Estimates, from a fitted model

Columns: ML-estimated C11 [GPa]; ML-estimated formation enthalpy [eV/atom]; ML-estimated point of fusion [K]; ML-estimated average atomic volume [Å³]
Y0.85Er0.15Fe2 = 140 -0.11 1495 16.6
V<sub>0.96</sub>Pt<sub>0.04</sub>B<sub>0.91</sub> = 531 -0.82 2782 9.4
Na2TeBr6 = 22 -1.02 737 32
MnCrFe<sub>4</sub>B<sub>2</sub> = 310 -0.23 1710 9.9
Ti<sub>0.18</sub>V<sub>0.82</sub> = 190 -0.04 1804 14.5
NbTiB (No. 229) = 360 -0.63 2465 13.1
LuMgAu2 = 140 -0.75 1608 19.3
Cu<sub>4</sub>Au = 190 -0.05 1222 12.8
CuPbF<sub>6</sub> = 43 -1.92 722 13.8
Yb<sub>6</sub>Zn<sub>23</sub> = 110 -0.31 972 18.6
LaMn<sub>4</sub>Bi<sub>12</sub> (No. 204) = 72 -0.17 838 28
Ga<sub>2</sub>MoO<sub>6</sub> = 230 -2.05 1488 10.7
La<sub>1.8</sub>Ba<sub>0.2</sub>CuO<sub>4</sub> = 240 -2.90 1968 13.8
Cr<sub>0.0125</sub>Cu<sub>0.0375</sub>PdTe<sub>2</sub> = 120 -0.30 1001 24
Zn<sub>0.9</sub>B<sub>0.1</sub>Cu = 170 -0.08 1002 12.7
Mo<sub>5</sub>RhB<sub>2</sub> = 470 -0.32 2251 12.7